## Cu5Rh2 in Ibam
ML-r2SCAN meta-GGA results
ρ × λ (best axis): 8.8 ×10⁻¹⁶ Ω m²

## ZnCdRh$_2$S$_2$O$_{12}$ in No. 162
ML-r2SCAN shifted to the HSE06 gap results
index of refraction at 589 nm for light polarized perpendicular to the c-axis: 1.65

## Fe$_5$Ag$_7$ in No. 12
ML-r2SCAN meta-GGA results
imaginary part of the interband dielectric function at 2 eV: 13.6

## P-3m1 MgI2(0001) on I4/mcm Ta5Si3(101)
ML-r2SCAN+rVV10 results
minimum distance across the interface d$_{min}$: 3.01 Å